Estimates from a network trained on simulations for known or invented materials (not calculations)

Pnma MoO3(100) on Fm-3m PbS(110) by ML-r²SCAN+rVV10 with HSE06 band edges => valence-band offset (film minus the substrate) -3.0 eV
Ia-3 Sc2O3(100) on P-3m1 HfS2(0001) by ML-r²SCAN+rVV10 with HSE06 band edges => valence-band offset (film minus the substrate) -1.1 eV
P3m1 CuScS2(11-20) on P-3m1 Ge2Sb2Te5(0001) by ML-r²SCAN+rVV10 with HSE06 band edges => valence-band offset (film minus the substrate) -0.4 eV
cubic GaP(100) covered by cubic MgTe₂(110) by ML-r²SCAN+rVV10 with HSE06 band edges => valence-band offset (film minus the substrate) 0.0 eV
orthorhombic SrNb₂O₆(100) covered by tetragonal AlGaAs₂(112) [zincblende (110)] by ML-r²SCAN+rVV10 with HSE06 band edges => valence-band offset (film minus the substrate) 1.6 eV
tetragonal K₂PdCl₄(001) covered by monoclinic SrBi₂O₄(100) by ML-r²SCAN+rVV10 with HSE06 band edges => valence-band offset (film minus the substrate) 0.4 eV
trigonal La₂O₂S(0001) covered by hexagonal BeO(10-10) by ML-r²SCAN+rVV10 with HSE06 band edges => valence-band offset (film minus the substrate) -1.5 eV
cubic Cu₃NbSe₄(100) covered by rock-salt KH(110) by ML-r²SCAN+rVV10 with HSE06 band edges => valence-band offset (film minus the substrate) 0.0 eV